Learned estimates of DFT results for possibly hypothetical materials (not simulated directly)

According to ML-r2SCAN+rVV10 with HSE06 band edges, N on Se's site in Sn2Ge3Se6O4 (Pc) (in the growth that favours it most) (remark: further charges may be stable) has a formation energy (EF = Eg/2) of 3.03 eV.

According to ML-r2SCAN with HSE06 band edges, a Ba self-interstitial (Baᵢ) in SnCaBa (No. 62) (at the chemical potential limit most favorable to the defect) (remark: further charges may be stable) has a formation energy (EF = Eg/2) of 2.10 eV.